Surrogate-model predictions for known or invented materials:

ML-r²SCAN run on RuSiYb (110) in Pnma, No. 62 finished: γ_surf = 1.51 J m-2
ML-HSE run on MgZn2BeTe4 in I-42m finished: high-frequency relative permittivity = 6.62